BeMg2Sb2 (P-3m1, no. 164), As-for-Sb substitution (AsSb), at the allowed chemical potentials that minimize its formation energy by ML-r²SCAN+rVV10 with HSE06 band edges (remark: further charges may be stable) => formation energy (EF = Eg/2) 0.11 eV
Ti3WN6 (R-3m), (11-20) surface by an ML model of the study of adsorption in HSE06 (starting from r²SCAN's structures) => hydrogen adsorption energy calculated with the HSE06 hybrid functional -0.89 eV
WNi4 on GaAs(110) by ML-r²SCAN with HSE06 band edges (remark: this method failed a lab check) => n-type Schottky barrier 0.61 eV
cubic MgAu(110) on top of cubic LaAlO3(110) by ML-r²SCAN+rVV10 (remark: this method failed a lab check) => ideal work of separation 1.33 J m-2